To the reader: each result here is what a machine-learned model estimates the named functional would give, not a calculation or measurement. Some random noise has been added.

We report the ML-r2SCAN bulk-to-interface transfer energy (dopant energy at the best interface site minus that in the semiconductor) for an interstitial Sc atom at the interface that Si(111) forms with Ir (fcc) (remark: an idealized interface) as -3.1 eV.
ML-r2SCAN predicts the dopant segregation energy (best interface site relative to the semiconductor interior, negative if the interface is preferred) for Ni2B on Si(001) with an interstitial Ta atom at the interface (remark: an idealized interface) to be about -1.54 eV.
The predicted minimum segregation energy (interface minus semiconductor interior, at the most favourable site) for one Mo atom in an interstitial position at the LaGe (relaxed from COD 7222537)/Si(110) interface (remark: an idealized interface), using ML-r2SCAN, is -2.70 eV.
What does ML-r2SCAN give for the interface segregation energy (referenced to the dopant inside the semiconductor, negative if the best interface site attracts it) of one N atom in an interstitial position at the Ge(110) face beneath a layer of NbSi2 (CrSi2 type) (remark: an idealized interface)? about -2.40 eV.
Q: What is the ML-r2SCAN best-site segregation energy (interface minus semiconductor interior) for Nb3Ge on Ge(110) with S at an interstitial site at the interface (remark: an idealized interface)? A: -2.1 eV.
Note on an extra H atom between lattice sites at an interface site in the NiZn/Si(001) stack (remark: an idealized interface): interfacial segregation energy (energy at the preferred interface site, taking the semiconductor interior as zero) with ML-r2SCAN is about -1.42 eV.
For a system consisting of the Pt_i defect at the amorphous Ta0.7Ga0.3O2.2/Si(001) interface (remark: an idealized interface; a learned potential made the glass), the ML-r2SCAN dopant segregation energy (best interface site relative to the semiconductor interior, negative if the interface is preferred) is -1.5 eV.
At the ML-r2SCAN level, the interface segregation energy (referenced to the dopant inside the semiconductor, negative if the best interface site attracts it) for In at a site normally held by Si placed at the YRh-on-Si(111) interface (remark: an idealized interface) is -1.8 eV.
